Surrogate-model predictions

Ag(110) (Fm$\bar{3}$m) on top of BaWO$_4$(101) (I4$_1$/a) by surrogate r2SCAN+rVV10 (remark: this method failed a lab check: work of separation) => ideal work of separation (W$_{sep}$) 0.5 J m-2
YRh$_2$(110) (Fd$\bar{3}$m) on top of CaGeN$_2$(001) (I$\bar{4}$2d) by surrogate r2SCAN+rVV10 (remark: this method failed a lab check: work of separation) => ideal work of separation (W$_{sep}$) 2.8 J m-2
NbRu(101) (P4/mmm) on top of BaHCl(001) (P4/nmm) by surrogate r2SCAN+rVV10 (remark: this method failed a lab check: work of separation) => ideal work of separation (W$_{sep}$) 0.8 J m-2
BaMoO$_3$(100) (Pm$\bar{3}$m) on top of RbHoSe$_2$(10$\bar{1}$1) (R$\bar{3}$m) by surrogate r2SCAN+rVV10 (remark: this method failed a lab check: work of separation) => ideal work of separation (W$_{sep}$) 0.8 J m-2
P-31m Ta2N(11-2-1) on Pmmn RuB2(001) by surrogate r2SCAN+rVV10 => ideal work of separation (W$_{sep}$) 4.7 J m-2
KPrO$_2$(10$\bar{1}$4) (R$\bar{3}$m) on top of Cu$_2$GeSe$_3$(010) (Cc) by surrogate r2SCAN+rVV10 => ideal work of separation (W$_{sep}$) 0.8 J m-2
NdGa$_2$(0001) (P6/mmm) on top of WSe$_2$(0001) (P6$_3$/mmc) by surrogate r2SCAN+rVV10 (remark: this method failed a lab check: work of separation) => ideal work of separation (W$_{sep}$) 1.1 J m-2
P63/mmc BaAgSb(10-10) on P-3m1 Ac2O3(01-11) by surrogate r2SCAN+rVV10 => ideal work of separation (W$_{sep}$) 0.4 J m-2
Fd-3m LaPt2(110) on Fd-3m LuIr2(110) by surrogate r2SCAN+rVV10 => ideal work of separation (W$_{sep}$) 4.3 J m-2
CuAu(101) (P4/mmm) on top of NbB$_2$(10$\bar{1}$1) (P6/mmm) by surrogate r2SCAN+rVV10 => ideal work of separation (W$_{sep}$) 2.6 J m-2
Al(110) (Fm$\bar{3}$m) on top of Cr$_3$C$_2$(001) (Pnma) by surrogate r2SCAN+rVV10 => ideal work of separation (W$_{sep}$) 3.4 J m-2
Sr$_2$B$_2$O$_5$(001) (P2$_1$/c) on top of RbCaF$_3$(110) (Pm$\bar{3}$m) by surrogate r2SCAN+rVV10 => ideal work of separation (W$_{sep}$) 0.7 J m-2
Tc(10$\bar{1}$1) (P6$_3$/mmc) on top of MoO$_2$(010) (P2$_1$/c) by surrogate r2SCAN+rVV10 => ideal work of separation (W$_{sep}$) 3.2 J m-2
rock salt-structured TaN(110)–Al$_3$Sc(111) interface by surrogate r2SCAN+rVV10 (remark: this method has passed no lab check, and failed one on pairs that react) => separation work 3.3 J m-2
Cu(100) (Fm$\bar{3}$m) on top of BiOF(001) (P4/nmm) by surrogate r2SCAN+rVV10 (remark: this method failed a lab check: work of separation) => ideal work of separation (W$_{sep}$) 0.7 J m-2
YP(100) (Fm$\bar{3}$m) on top of LaRh$_2$(100) (Fd$\bar{3}$m) by surrogate r2SCAN+rVV10 => ideal work of separation (W$_{sep}$) 2.3 J m-2